ML-r2SCAN gives Ca7Pt24GeO48 (Cmmm) a K0 of 207 GPa.